* a-ZrO$_{2}$ with a Bi$_{3}$Tc metal gate: ML-r2SCAN (remark: a learned potential made the glass; this method failed a lab check) effective work function (EWF) 4.3 eV
* amorphous Ti24Te26Se50: ML-r2SCAN+rVV10 (remark: a learned potential made the glass) modulus of elasticity in tension 28 GPa
* Al$_{3}$B$_{2}$ (P4/mbm): ML-r2SCAN compression modulus 142 GPa
* In$_{0.5625}$Al$_{0.3125}$Ga$_{0.125}$P/Al$_{0.9375}$Ga$_{0.0625}$P interface on a (110) InP substrate: ML-HSE06 + SOC (remark: this method failed a lab check) VBO (first layer relative to the second layer) 0.1 eV
* Nd2Ti2O7 (P21), temperature: 300: ML-r2SCAN mean κ$_{lat}$ at 300 K with no phonon–isotope scattering (r2SCAN phonon BTE) 2.5 W/m-K
* Sc$_{2}$O$_{2}$S(0001) grown on TeO$_{3}$(11$\bar{2}$0), coincidence cell 2: ML-r2SCAN+rVV10 with HSE06 band edges VBO (film relative to the substrate) 2.6 eV
* interface between Be(0001) and ZnAl$_{2}$O$_{4}$(001) (spinel type): ML-r2SCAN+rVV10 with HSE06 band edges n-SBH 2.6 eV
* LaPt$_{3}$ (Pm$\bar{3}$m), (110) surface plane: ML-r2SCAN electron work function 3.9 eV
* a-Si$_{0.6}$Zr$_{0.4}$O$_{2}$/Ge interface: ML-r2SCAN with hybrid band edges, after melting in r2SCAN (remark: this method failed a lab check) conduction band discontinuity (insulator minus the semiconductor) 3.4 eV
* NiAl(110) on OsAl$_{2}$(101): ML-r2SCAN+rVV10 (remark: this method failed a lab check) work of separation per unit area 3.2 J/m^2
* glassy 57.5K$_{2}$O–42.5SnO$_{2}$ (mol%): ML-r2SCAN (remark: a learned potential made the glass) static relative permittivity ε$_{r}$ 10
* Zr$_{6}$CuAs$_{2}$ (P$\bar{6}$2m), (11$\bar{2}$1) surface plane: ML-RPBE H adsorption energy (RPBE) -1.2 eV